Machine-learning estimates, not calculations

ML-estimated hybrid DFT (HSE06) run on wurtzite GaN (P63mc), Cd on Ga's site next to Re on Ga's site (remark: shallow levels aren't counted) finished: transition level above valence band (+1/0) = 2.04 eV
ML-hybrid DFT (HSE06) run on MgO (Fm-3m), Cu on Mg's site next to Sc on Mg's site (remark: shallow levels aren't counted) finished: transition level above valence band (0/-1) = 6.53 eV
estimated hybrid DFT (HSE06) run on zinc-blende GaAs (#216), C interstitial neighboring a Mg dopant on a Ga site (C_{i}–Mg_{Ga}) (remark: shallow levels aren't counted) finished: transition level above valence band (0/-1) = 0.6 eV
surrogate hybrid DFT (HSE06) run on zircon-type HfSiO4, Ti dopant on a Hf site neighboring an In dopant on a Hf site (Ti_{Hf}–In_{Hf}) (remark: shallow levels aren't counted) finished: transition level above valence band (-1/-2) = 4.17 eV
estimated hybrid DFT (HSE06) run on monoclinic Ga2O3, W dopant on a Ga site neighboring a Mg dopant on a Ga site (W_{Ga}–Mg_{Ga}) (remark: shallow levels aren't counted) finished: transition level above valence band (0/-1) = 3.98 eV
ML-estimated hybrid DFT (HSE06) run on A-type La2O3, Ga dopant on a La site neighboring a C dopant on an O site (Ga_{La}–C_{O}) (remark: shallow levels aren't counted) finished: transition level above valence band (-2/-4) = 4.88 eV
estimated hybrid DFT (HSE06) run on alpha-Al2O3 (R-3c), Cl on O's site next to Li on Al's site (remark: shallow levels aren't counted) finished: transition level above valence band (+2/+1) = 0.52 eV
ML-predicted hybrid DFT (HSE06) run on 2H-WSe2 (P63/mmc), Be on W's site next to Cl on Se's site (remark: shallow levels aren't counted) finished: transition level above valence band (-1/-2) = 0.71 eV
ML-estimated hybrid DFT (HSE06) run on beta-Si3N4 (P63/m), Hf on Si's site next to Sc on Si's site (remark: shallow levels aren't counted) finished: transition level above valence band (-1/-2) = 5.06 eV
ML-hybrid DFT (HSE06) run on ferroelectric orthorhombic HfO2, N interstitial neighboring a Sn dopant on a Hf site (N_{i}–Sn_{Hf}) (remark: shallow levels aren't counted) finished: transition level above valence band (+1/-1) = 2.59 eV
estimated hybrid DFT (HSE06) run on cubic Y2O3, K interstitial neighboring a N dopant on an O site (K_{i}–N_{O}) (remark: shallow levels aren't counted) finished: transition level above valence band (+5/+3) = 1.07 eV
ML-hybrid DFT (HSE06) run on diamond cubic Si, Li interstitial neighboring the Cr interstitial (Li_{i}–Cr_{i}) (remark: shallow levels aren't counted) finished: transition level above valence band (+2/+1) = 0.63 eV
ML-estimated hybrid DFT (HSE06) run on anatase TiO2, Cu interstitial neighboring a C dopant on an O site (Cu_{i}–C_{O}) (remark: shallow levels aren't counted) finished: transition level above valence band (+3/+2) = 2.97 eV
estimated hybrid DFT (HSE06) run on wurtzite AlN (#186), C interstitial neighboring a Mg dopant on an Al site (C_{i}–Mg_{Al}) (remark: shallow levels aren't counted) finished: transition level above valence band (0/-1) = 2.96 eV
ML-estimated hybrid DFT (HSE06) run on sinoite (Si2N2O), Sn dopant on a Si site neighboring a La dopant on a Si site (Sn_{Si}–La_{Si}) (remark: shallow levels aren't counted) finished: transition level above valence band (0/-1) = 1.81 eV
surrogate hybrid DFT (HSE06) run on monoclinic ZrO2 (P21/c), C on Zr's site next to a vacancy of Zr (remark: shallow levels aren't counted) finished: transition level above valence band (-4/-6) = 5.02 eV
ML-estimated hybrid DFT (HSE06) run on rutile SnO2, S dopant on an O site neighboring a N dopant on an O site (S_{O}–N_{O}) (remark: shallow levels aren't counted) finished: transition level above valence band (+5/+4) = 0.12 eV
surrogate hybrid DFT (HSE06) run on 3C-SiC (#216), C vacancy neighboring a Ga dopant on a C site (V_{C}–Ga_{C}) (remark: shallow levels aren't counted) finished: transition level above valence band (0/-1) = 2.1 eV
ML-estimated hybrid DFT (HSE06) run on zinc-blende GaP, O interstitial neighboring a S dopant on a P site (O_{i}–S_{P}) (remark: shallow levels aren't counted) finished: transition level above valence band (+1/-1) = 2.24 eV
ML-hybrid DFT (HSE06) run on ZrSiO4 (#141), N dopant on an O site neighboring a B dopant on a Si site (N_{O}–B_{Si}) (remark: shallow levels aren't counted) finished: transition level above valence band (+2/+1) = 1.85 eV
estimated hybrid DFT (HSE06) run on 2H-MoS2 (#194), Nb dopant on a Mo site neighboring a K dopant on a Mo site (Nb_{Mo}–K_{Mo}) (remark: shallow levels aren't counted) finished: transition level above valence band (+1/0) = 0.06 eV
ML-predicted hybrid DFT (HSE06) run on InGaZnO4 (#10), Li dopant on a Zn site neighboring an As dopant on an In site (Li_{Zn}–As_{In}), long-range-ordered alloy (remark: shallow levels aren't counted) finished: transition level above valence band (+1/-1) = 2.83 eV
ML-predicted hybrid DFT (HSE06) run on zinc-blende SiGe (#216), Sb dopant on a Si site neighboring a F dopant on a Si site (Sb_{Si}–F_{Si}), long-range-ordered alloy (remark: shallow levels aren't counted) finished: transition level above valence band (0/-1) = 1.07 eV
ML-estimated hybrid DFT (HSE06) run on CuAu-I ordered InGaAs2, N dopant on an As site neighboring a Cu dopant on an In site (N_{As}–Cu_{In}), long-range-ordered alloy (remark: shallow levels aren't counted) finished: transition level above valence band (0/-1) = 0 eV
estimated hybrid DFT (HSE06) run on C-type Sc2O3, Ni interstitial neighboring the Na interstitial (Ni_{i}–Na_{i}) (remark: shallow levels aren't counted) finished: transition level above valence band (+4/+3) = 0.43 eV
ML-hybrid DFT (HSE06) run on HfZrO4 (#7), K dopant on a Zr site neighboring a B dopant on a Zr site (K_{Zr}–B_{Zr}), long-range-ordered alloy (remark: shallow levels aren't counted) finished: transition level above valence band (0/-1) = 1.27 eV